Estimates, from a fitted model

Columns: ML-estimated band gap energy [eV]; ML-estimated volume per atom [Å^3]; ML-estimated linear thermal expansivity [×10⁻⁶ K⁻¹]; ML-estimated thermal conductivity κ [W/m·K]; ML-estimated highest zone-center phonon frequency [cm⁻¹]
N₇.₂S₁₆.₈Br₁₂ [P2₁/c]: 2.6 25.2 36 1.61 1087
BaTb₀.₉₆In₀.₀₄RbSe₃: 2.8 32.1 18 1.26 185
Al₀.₅₃Ga₀.₄₇N: 4.6 10.90 3.8 45.1 761
Cs₀.₈Na₀.₂CaF₃: 10.5 17.72 26 1.49 434
K₁.₆Tl₀.₄S: 2.2 32.0 28 1.33 215
SmSc(SbO₄)₂: 4.0 12.53 6.1 4.97 786
Mo2S0.97Br2O0.03 [Cmcm]: 1.5 23.7 22 1.50 517
La₀.₈₆Y₀.₁₄H₃: 2.0 11.02 15 3.40 1580
Al₄Cu₂Te₇: 2.1 28.4 7.9 4.32 327
Ce₀.₃₅Mg₀.₀₉₆₄Fe₂.₃₁₃₆O₄: 1.9 10.83 9 5.8 708
Ba₃FeSe₄Cl [Pnma]: 1.3 30.0 16 0.82 276
AlSb₂ [Pnnm]: 0.63 27.1 10 5.8 285
SnLa₂Se₄: 1.2 26.7 15 0.82 189
Tl₂ZnSnS₄: 1.9 24.8 12 0.67 359
GeS₀.₉₈Te₀.₀₂: 1.6 20.9 14 1.66 318
CsBr0.96Pt0.04: 5.7 40.7 46 0.71 83.9
CsCu₃Se₂: 1.3 22.4 30 0.55 215
Na₂MgSn₀.₉₇Si₀.₀₃S₄ [I4̄]: 2.9 24.4 17 2.01 411
SAu: 1.1 21.0 16 4.08 347
CrAsSe₃: 0.78 22.0 12 1.97 311
KSb₀.₂P₀.₈F₆: 8.0 14.40 34 1.62 867
SrAl₄Ce₆Fe₂S₁₈: 1.7 21.9 12 1.08 446
Mg₅Sc₂NiO₉: 4.3 10.15 11 6.6 676
Cu₀.₃₇₅Li₀.₁₂₅GePb₁.₇₅S₄: 1.7 23.6 14 0.59 469